Machine-learning estimates, not calculations

| Crystal | Theory | Remark | Work of separation [J/m^2] |
|---|---|---|---|
| Pnma SrRuO3(010) on Pca21 Bi2MoO6(110) | ML-estimated r2SCAN+rVV10 | this method failed a lab check: work of separation | 1.27 |
| LaSn₃ (111)/Ru (10-10) stack | ML-estimated r2SCAN+rVV10 | - | 3.28 |